# Approximate values from a learned model for real and hypothetical materials

With ML-HSE06, we obtain for Y₄SiSbSe₂ [P2/m] a predicted Eg of 0.00 eV. Calculations on Ca5NiHfO8 [Immm] with ML-HSE06 yield a predicted Eg of 4.68 eV. Calculations on Hf₆FeS₇ [P6₃/mmc] with ML-HSE06 yield a predicted Eg of 0.00 eV. With ML-HSE06, we obtain for Ca3AsMn4C12 [Pm] a predicted Eg of 0.00 eV. With ML-HSE06, we obtain for KNdCl4 [I41/amd] (remark: 4f levels left out) a predicted Eg of 5.86 eV. With ML-HSE06, we obtain for Li₂FeMn₃O₈ [R3̄m] a predicted Eg of 1.40 eV. Calculations on NaBe₄P₃ [R3̄m] with ML-HSE06 yield a predicted Eg of 1.34 eV. With ML-HSEsol, we obtain for In4SiS4 [I-4] a predicted Eg of 1.96 eV. Calculations on Al₃RhO₆ [P2₁] with ML-HSE06 yield a predicted Eg of 4.02 eV. Calculations on Ba6AsP2Br3 [C2/m] with ML-HSE06 yield a predicted Eg of 1.79 eV. Calculations on CdHfSi3O9 [P-6c2] with ML-HSE06 yield a predicted Eg of 5.78 eV. With ML-HSEsol, we obtain for Ga₂Te₃ [P4₂nm] a predicted Eg of 1.45 eV.